Surrogate-model predictions

silver(111)/CsS(011) | estimated r2SCAN+rVV10 (remark: this method failed a lab check: work of separation) | work of separation 0.36 J/m²